Zr7C2 (C2/m), neutral C vacancy, C-rich by ML-r2SCAN => formation energy 2.4 eV
crystalline VSb on amorphous ZrO2 by ML-r2SCAN (remark: a learned potential made the glass) => unrelaxed work of separation 1.1 J/m²